Estimates, from a fitted model

# ML-estimated room-temperature thermal conductivity [W m⁻¹ K⁻¹]; ML-estimated Debye temperature [K]
As₂Ni₃S₆ 2.7, 314
CuBr3 1.2, 134
Dy₂Te₃O₁₂ 3.6, 407
KAg₅Te₃ 0.21, 137
ZrNiPb 7.4, 330
Ga3Ag3Ir2Se4S6 0.8, 221
CdBi₂Se₄ 0.78, 171
BrLiO3 1.4, 322